ML estimates for materials that may not exist (not calculations):

At the ML-r²SCAN level, Bi₆C₂OS₃ [C2/m] shows a Debye characteristic temperature of 176 K.
At the ML-r²SCAN level, Sc₃PtAu₃Ge₂ [P6̄2m] shows a Debye characteristic temperature of 280 K.
According to ML-r²SCAN, LaTi6NiW12 [I-42m] has a Debye characteristic temperature of 313 K.
According to ML-r²SCAN, Sr₂Ni₃AuSb₄ [P4̄m2] has a Debye characteristic temperature of 231 K.
At the ML-r²SCAN level, La2Be2Ge2N [C2/m] shows a Debye characteristic temperature of 386 K.
According to ML-r²SCAN, Sr₂RuS₄ [I4/mmm] has a Debye characteristic temperature of 338 K.
At the ML-r²SCAN level, LaTaC₂ [Pnma] shows a Debye characteristic temperature of 417 K.
According to ML-r²SCAN, Sb₂V₇ [P3̄1m] has a Debye characteristic temperature of 409 K.
At the ML-r²SCAN level, Sc6Tc7Ga16 [Fm-3m] shows a Debye characteristic temperature of 363 K.
According to ML-r2SCAN+U, SrTl₂BaF₈ [P1̄] has a Debye characteristic temperature of 233 K.
At the ML-r²SCAN level, Ta2NiIr [P3m1] shows a Debye characteristic temperature of 312 K.
At the ML-r²SCAN level, Ni₆Zn₅Ga [Immm] shows a Debye characteristic temperature of 416 K.
According to ML-r²SCAN, Ti₄InN [Cmcm] has a Debye characteristic temperature of 445 K.
According to ML-r²SCAN, Co₃Ge₂As₃ [P6₃/mmc] has a Debye characteristic temperature of 424 K.
According to ML-r²SCAN, Ba8Rh3RuO16 [I-4] has a Debye characteristic temperature of 355 K.
According to ML-r²SCAN, GeAs₂C₇O₂₁ [P1] has a Debye characteristic temperature of 332 K.
According to ML-r2SCAN+U, CoSn2O5 [Cmcm] has a Debye characteristic temperature of 454 K.
According to ML-r²SCAN, La₄Y₄HfTa [C222] has a Debye characteristic temperature of 185 K.
At the ML-r²SCAN level, Cs₂TeI₄Cl₂ [C2/m] shows a Debye characteristic temperature of 117 K.
At the ML-r²SCAN level, Ni9Ga2As [P4/mmm] shows a Debye characteristic temperature of 479 K.
At the ML-r²SCAN level, Ba₃Yb₂BrClO₅ [Pma2] shows a Debye characteristic temperature of 274 K.
At the ML-r²SCAN level, NbCdAu [Cmcm] shows a Debye characteristic temperature of 246 K.
At the ML-r²SCAN level, Y₃IrPd₂ [Cmmm] shows a Debye characteristic temperature of 244 K.
According to ML-r²SCAN, YPd3P2 [P6/mmm] has a Debye characteristic temperature of 308 K.